Please note that all values here are machine-learned estimates of the indicated method's results, not actual calculations or measurements. Some random noise has been added.

ML-estimated HSE06 puts the binding energy (positive if they attract) (between neutral defects) for a nearest-neighbor Bi$_{\mathrm{Sb}}$–O$_{\mathrm{i}}$ pair in GaSb-I at about 0.2 eV.
In the ML-estimated HSE06 description of a Re dopant on a Ti site complexed with a Si dopant on an O site (Re(Ti)–Si(O)) in antiferrodistortive SrTiO3, the association energy for neutral pair from neutral constituents (energy cost of separating the pair) is about 0.4 eV.
The ML-estimated HSE06 functional places the pair binding energy (> 0 is attractive) for neutral defects for Bi on Ga's site next to Zn on Ga's site in β-Ga2O3 (C2/m) at 4.07 eV.
Within ML-estimated HSE06, the neutral-state binding energy for Hf on the W sublattice next to the W monovacancy in single-layer WSe₂ comes to about 0.82 eV.
Estimated pair binding energy (energy released on pairing) for neutral pair from neutral constituents for Mg substituting for Si next to a Ni interstitial defect in zinc blende SiC (ML-estimated HSE06): 2.4 eV.
The binding energy (positive = bound) for neutral defects that ML-estimated HSE06 assigns to Cl on C's site next to Ni on C's site in C (Fd-3m) is 5.04 eV.
Note on a vacancy of O next to H on O's site in rutile TiO2 (P42/mnm): association energy (neutral pair from neutral constituents, > 0 is attractive) with ML-estimated HSE06 is 0.93 eV.
Going by ML-estimated HSE06, the defect-pair binding energy (all species neutral, positive for attraction) for single-layer MoS₂ containing an added Fe atom on top of the layer and Si on the Mo sublattice as nearest neighbours should be 3.97 eV.
For the binding energy (positive if they attract) (between neutral defects) for a Pd–F defect pair (Pdᵢ–F_O) in monoclinic gallium oxide, the ML-estimated HSE06 value is 0.5 eV.
With the ML-estimated HSE06 functional, the binding energy (positive if they attract) (between neutral defects) for the Au_i–Cl_i complex in zircon-type ZrSiO4 works out to 1.83 eV.
We consider one W atom adsorbed on the sheet paired with the Na adatom at nearest-neighbour distance in single-layer WS₂, for which the ML-estimated HSE06 pair stabilization energy (energy saved by combining two neutral defects into a neutral complex) is -0.37 eV.
For a tin-for-hafnium substitution complexed with a selenium-for-oxygen substitution in hafnium silicate (I4₁/amd, tetragonal), the binding energy of the complex (neutral pair from neutral constituents, isolated defects minus complex) expected from ML-estimated HSE06 is about 1.1 eV.
Entry for As on Zr's site next to interstitial Ru in ZrSiO4 (I41/amd): ML-estimated HSE06 E_bind (isolated defects minus complex) for neutral defects = 2.7 eV.
